Migration of the Sr interstitial in K3Sr2RuO6 (potassium strontium ruthenium oxide) (space group #12) (ion charge: 2, path: the easiest) was studied in ML-HSE06 on a learned potential's paths, where its diffusion barrier equals 0.58 eV.
Migration of the Ca vacancy in Ca3As4 (calcium arsenide) (space group #43) (path: the easiest) was studied in ML-r2SCAN+rVV10 on a learned potential's paths, where its diffusion barrier equals 0.97 eV.
Migration of the Ca vacancy in calcium titanate (CaTiO3) (space group #148) (ion charge: 2, path: the easiest) was studied in ML-r2SCAN on a learned potential's paths, where its diffusion barrier equals 1.02 eV.
Migration of the As interstitial in boron arsenate (BAsO4) (space group #20) (ion charge: 2, path: the easiest) was studied in ML-r2SCAN on a learned potential's paths, where its diffusion barrier equals 0.96 eV.
Within ML-r2SCAN on a learned potential's paths, B migration by the interstitial mechanism in Be4B6O12S (space group I-43m) (charge: 2, path: the easiest) is found to have a diffusion barrier of 1.03 eV.
Within ML-r2SCAN+rVV10 on a learned potential's paths, V migration by the vacancy mechanism in VFe15P64 (space group C2) (charge: 3, path: the easiest) is found to have a diffusion barrier of 3.69 eV.
Within ML-HSE06 on a learned potential's paths, Ag migration by the vacancy mechanism in AgSi2As3 (space group Cc) (charge: 2, path: the easiest) is found to have a diffusion barrier of 0.67 eV.
Within ML-r2SCAN on a learned potential's paths, migration of the Se interstitial in Sn9W4Se (tin tungsten selenide) (space group #194) (path: the easiest) is found to have a diffusion barrier of 0.97 eV.
Within ML-HSE06 on a learned potential's paths, migration of the Ga interstitial in ordered GaAs0.25Sb0.75 (space group #215) (ion charge: 3, path: the easiest) is found to have a diffusion barrier of 0.70 eV.
Within ML-HSE06 on a learned potential's paths, migration of the Ca vacancy in CaSiP2 (space group #122) (ion charge: 2, path: the easiest) is found to have a diffusion barrier of 0.57 eV.
Migration of the O vacancy in yttrium borate (YBO3) (space group #73) (ion charge: -2, path: the easiest) was studied in ML-HSE06 on a learned potential's paths, where its diffusion barrier equals 0.67 eV.
Within ML-r2SCAN on a learned potential's paths, migration of the O vacancy in ScRhO3 (scandium rhodium oxide) (space group #73) (ion charge: -2, path: the easiest) is found to have a diffusion barrier of 1.31 eV.